Neural-network predictions (not first-principles results)

Crystal & Space group & Theory & Result \\
\hline
TaV$_3$Ge$_2$W$_2$ & P4/mmm & ML-DFT (r2SCAN) & ρλ along the most favorable axis 14.6 ×10⁻¹⁶ Ω m² \\
Au$_6$Zn$_3$OF$_{25}$ & P$\bar{1}$ & ML-r2SCAN+rVV10 & minimum lattice thermal conductivity 0.573 W/mK \\
InCdAgS$_3$ & Cm & ML-r2SCAN+rVV10 and r2SCAN & effective mass of the hole polaron 1.12 m_e \\
Y14TiGa9Co8O48 & P21/c & ML-r2SCAN+U & E(next same-spin CB) − E(lowest CB) 0.01 eV \\